Surrogate-model predictions

formula & theory & remark & result \\
\hline
tetragonal Nb5Ge3 (110)/rhombohedral KLaO2 (10-14) interface & ML-estimated r2SCAN+rVV10 & this method failed a lab check: work of separation & interface separation energy 1.43 J/m2 \\
tetragonal NbAs (101)/cubic GaSb (110) interface & ML-estimated r2SCAN+rVV10 & this method failed a lab check: work of separation & interface separation energy 1.64 J/m2 \\
rhombohedral Ni3C (01-12)/tetragonal HfH2 (101) interface & ML-estimated r2SCAN+rVV10 & - & interface separation energy 3.33 J/m2 \\
tetragonal Sn (100)/tetragonal Zr2Si (101) interface & ML-estimated r2SCAN+rVV10 & - & interface separation energy 2.49 J/m2 \\
hexagonal ZrNi3 (0001)/B2 PrHg (111) interface & ML-estimated r2SCAN+rVV10 & - & interface separation energy 2.84 J/m2 \\
I4/mcm Cr5B3(001) on Im-3m Mo(111) & ML-estimated r2SCAN+rVV10 & - & interface separation energy 5.39 J/m2 \\
orthorhombic MoP2 (010)/hexagonal Ta2GaC (0001) interface & ML-estimated r2SCAN+rVV10 & - & interface separation energy 3.51 J/m2 \\
cubic ScB12 (110)/Cu3Au-type VIr3 (110) interface & ML-estimated r2SCAN+rVV10 & - & interface separation energy 5.12 J/m2 \\
hexagonal Cr2AlC (0001)/rhombohedral InF3 (0001) interface & ML-estimated r2SCAN+rVV10 & this method failed a lab check: work of separation & interface separation energy 2.54 J/m2 \\
t-HfO2 (001)/monoclinic MgWO4 (010) interface & ML-estimated r2SCAN+rVV10 & - & interface separation energy 0.89 J/m2 \\
Pt (111)/zircon-structured ScPO4 (100) interface & ML-estimated r2SCAN+rVV10 & this method failed a lab check: a work of adhesion's change between two substrates & work of interfacial separation per unit area 0.71 J/m2 \\
body-centered cubic Na (110)/hexagonal NbN (10-12) interface & ML-estimated r2SCAN+rVV10 & - & interface separation energy 1.7 J/m2 \\
Pm-3m FeRh(111) on P-3m1 Ni2In3(0001) & ML-estimated r2SCAN+rVV10 & - & interface separation energy 3.42 J/m2 \\
hexagonal ZnO (11-20)/NaCl-type TmN (100) interface & ML-estimated r2SCAN+rVV10 & - & interface separation energy 1.42 J/m2 \\
P6/mmm VB2(10-12) on I4/mmm BaO2(110) & ML-estimated r2SCAN+rVV10 & this method failed a lab check: work of separation & interface separation energy 3.49 J/m2 \\
trigonal Co2AlSi2 (11-20)/cubic Nb3Sn (110) interface & ML-estimated r2SCAN+rVV10 & - & interface separation energy 4.03 J/m2 \\
cubic Ba3SnO (110)/cubic GaAs (110) interface & ML-estimated r2SCAN+rVV10 & this method failed a lab check: work of separation & interface separation energy 0.96 J/m2 \\
1T-PtTe2 (0001)/NaCl-type ErAs (100) interface & ML-estimated r2SCAN+rVV10 & - & interface separation energy 0.59 J/m2 \\
monoclinic ZrSe3 (101)/monoclinic SrNb2O6 (010) interface & ML-estimated r2SCAN+rVV10 & - & interface separation energy 0.78 J/m2 \\
orthorhombic Fe3Al2Si4 (010)/hexagonal Ho (10-11) interface & ML-estimated r2SCAN+rVV10 & - & interface separation energy 3.31 J/m2 \\
tetragonal CoPt (001)/cubic ZnAl2O4 (100) interface & ML-estimated r2SCAN+rVV10 & this method failed a lab check: work of separation & interface separation energy 2.46 J/m2 \\
cubic Pd3Sn (100)/orthorhombic BiInO3 (010) interface & ML-estimated r2SCAN+rVV10 & this method failed a lab check: work of separation & interface separation energy 1.5 J/m2 \\
P63/mmc Ti2AlC(0001) on P4/mmm Sr2Nb5O9(001) & ML-estimated r2SCAN+rVV10 & - & interface separation energy 2.51 J/m2 \\
P-62m Pd2Ge(10-10) on Pnma ZrPtGe(100) & ML-estimated r2SCAN+rVV10 & - & interface separation energy 3.79 J/m2 \\
bcc Cr (111)/tetragonal CuAl2 (110) interface & ML-estimated r2SCAN+rVV10 & - & interface separation energy 3.24 J/m2 \\
cubic LaB6 (111)/orthorhombic Ag2SO4 (001) interface & ML-estimated r2SCAN+rVV10 & this method failed a lab check: work of separation & interface separation energy 1.4 J/m2 \\
Al (001)/FeB-structured TiB (101) interface & ML-estimated r2SCAN+rVV10 & this method has passed no lab check, and failed one on pairs that react & work of interfacial separation per unit area 3.31 J/m2 \\
R32 Ni3Se2(10-11) on Fm-3m SrS(100) & ML-estimated r2SCAN+rVV10 & this method failed a lab check: work of separation & interface separation energy 0.97 J/m2 \\
Pm-3m VRh3(100) on Ibam SiSe2(010) & ML-estimated r2SCAN+rVV10 & this method failed a lab check: work of separation & interface separation energy 2.51 J/m2 \\
rhombohedral KLaTe2 (0001)/β-Li3Sb (111) interface & ML-estimated r2SCAN+rVV10 & - & interface separation energy 0.65 J/m2 \\
P63/mmc Ti3AlC2(0001) on P63/mmc Tl(10-11) & ML-estimated r2SCAN+rVV10 & - & interface separation energy 2.32 J/m2 \\
orthorhombic ZrGe2 (021)/body-centered cubic Ag3PO4 (110) interface & ML-estimated r2SCAN+rVV10 & this method failed a lab check: work of separation & interface separation energy 1.41 J/m2 \\